Surrogate-model predictions for real and hypothetical materials (not first-principles results):

When the silver platinum indium oxide AgPtInO4 in Cm, no. 8 (at 300 kelvin) is calculated with ML-DFT (r2SCAN), the monoisotopic lattice thermal conductivity is 8.4 W/mK.